Surrogate-model predictions

Formula; Symmetry; System; Theory; Remark; Result
diamond cubic Si; Fd-3m; Pt_Si-Si_i complex; surrogate HSE06; -; binding energy of the complex formed via Pt_Si(0) + Si_i(0) → Pt_Si–Si_i(0) 2.51 eV
β-Si3N4; -; Fe_Si-Na_i pair; ML-HSE06; -; binding energy when E_F lies at the valence band's top -0.01 eV
HfZrO4; Pc; nearest-neighbour pair of Si substituting for Hf and Cu on the Zr sublattice, an ordered alloy; estimated HSE06; shallow levels aren't counted; 0/-1 thermodynamic level below the CBM 4.4 eV
GaAs; F-43m; -1 state of substitutional Br on the As sublattice diffusing with a As vacancy, zinc-blende; estimated r2SCAN; -; migration barrier 2.8 eV
α-Al2O3; -; complex of C in place of one O atom and an O_i interstitial; estimated HSE06; -; binding energy of the pair in charge state 0 3.3 eV
wurtzite GaN; -; complex of a Li interstitial and an O atom at an interstitial site; ML-predicted HSE06; -; pair binding energy at total charge +1 0.55 eV
ZrSiO4; I41/amd; Ta_Zr-V_Zr pair; estimated HSE06; shallow levels aren't counted; +1/-1 charge-state transition energy above the VBM 1.32 eV
monoclinic ZrO2; P21/c; Be_Zr-S_O pair; ML-predicted HSE06; shallow levels aren't counted; transition level above valence band (+4/+2) 1.6 eV
α-quartz SiO2; P3221; Nb_Si-H_i complex; surrogate HSE06; -; association energy for Nb_Si(-1) + H_i(-1) → Nb_Si–H_i(-2) -0.11 eV
germanium; -; nearest-neighbor pair of a C atom at an interstitial site and a Sb_Ge substitution; ML-HSE06; shallow levels aren't counted; transition level below conduction band (0/-1) 0.08 eV
quartz-type GeO2; -; Zn_Ge substitution beside iron on the germanium site; estimated HSE06; -; binding energy for Fe_Ge(0) + Zn_Ge(0) → Fe_Ge–Zn_Ge(0) 1.05 eV
zinc-blende AlAs; -; fluorine replacing an arsenic atom next to silicon in place of one aluminum atom; surrogate HSE06; -; binding energy (positive if they attract) (Fermi level at the valence band's top) -0.49 eV
β-Ga2O3; -; substitutional Si on the Ga site paired with the Mo_Ga substitutional defect at nearest-neighbour distance; estimated HSE06; -; Fermi-level-dependent binding energy at mid-gap -0.33 eV
wurtzite BeO; P63mc; Ga_Be-C_i complex; ML-predicted HSE06; -; complex binding energy, Ga_Be(+1) + C_i(-1) → Ga_Be–C_i(0) 1.99 eV
BAs; F-43m; Cu on B moving with a neighbouring V_B, q = -1, zinc-blende; surrogate r2SCAN; -; migration energy 3.46 eV
ZrN; Fm-3m; vacancy-mediated Lu diffusion, rock-salt, on Zr's site, paired with a vacancy of Zr; surrogate r2SCAN; -; long-range migration barrier 4.2 eV